SrZrWSe4O2 (No. 11), at 300 K by ML-r2SCAN meta-GGA → isotopically pure lattice thermal conductivity 2.44 W/m-K
AgCuZnGeTe4 (No. 82), at 300 K by ML-r²SCAN+rVV10 → isotopically pure lattice thermal conductivity 3.3 W/m-K
KFe3(SeO3)2F6 (No. 164), at 300 K by ML-r²SCAN+U → isotopically pure lattice thermal conductivity 2.00 W/m-K
AgBe2InSe4 (I-42m), at 300 K by ML-r²SCAN+rVV10 → isotopically pure lattice thermal conductivity 4.3 W/m-K
FeP4 (No. 20), at 300 K by ML-r2SCAN meta-GGA → isotopically pure lattice thermal conductivity 36 W/m-K
Ca2InGaTe5 (No. 36) by ML-r²SCAN+rVV10 → directionally averaged lattice thermal conductivity κl at 300 K for a monoisotopic composition (Peierls–Boltzmann equation, r2SCAN) 0.72 W/m-K
Ba3BeRu2O9 (No. 194), at 300 K by ML-r2SCAN meta-GGA → isotopically pure lattice thermal conductivity 3.5 W/m-K
Cs4GeSe4 (No. 218), temperature: 300 by ML-r²SCAN+rVV10 → directionally averaged lattice thermal conductivity κl at 300 K for a monoisotopic composition (Peierls–Boltzmann equation, r2SCAN) 0.33 W/m-K